Estimated by a model fitted to DFT

Q: What does ML-r2SCAN+rVV10 give for a film of cubic SrMg(110) on cubic PbS(110) (remark: this method failed a lab check: work of separation)?
A: The work of separation per unit area is 1.3 J m⁻².

Q: What does ML-r2SCAN+rVV10 give for a film of tetragonal YSi2(101) on trigonal SrMg2As2(0001) (remark: this method failed a lab check: work of separation)?
A: The work of separation per unit area is 1.13 J m⁻².